Estimated by a model fitted to DFT

ML-predicted r2SCAN+rVV10 gives the ZrRh3(100)/Hf3Ge(100) interface a work of separation of 5.29 J/m².

ML-predicted r2SCAN+rVV10 predicts that the CaWO4(112)/CaIr2P2(10-10) interface has a work of separation of 1.1 J/m².

ML-predicted r2SCAN+rVV10 gives P3221 SiO2(01-11) on C2/c LaNbO4(110) a work of separation of 2.17 J/m².

ML-predicted r2SCAN+rVV10 predicts that the Ni3N(10-11)/ZnF2(101) interface (remark: this method failed a lab check: work of separation) has a work of separation of 1.31 J/m².

ML-predicted r2SCAN+rVV10 gives the V5Si3(110)/RuSi(110) interface (remark: this method failed a lab check: work of separation) a work of separation of 4.42 J/m².

ML-predicted r2SCAN+rVV10 gives Zn(0001) on Na2O(110) (antifluorite structure) (remark: this method failed a lab check: a work of adhesion's change between two substrates) a work of separation of 1.12 J/m².

ML-predicted r2SCAN+rVV10 gives the Pt2Si3(0001)/FePd(001) interface a work of separation of 3.95 J/m².

ML-predicted r2SCAN+rVV10 gives the CoSn2(110)/SrTiO3(100) interface (remark: this method failed a lab check: work of separation) a work of separation of 0.8 J/m².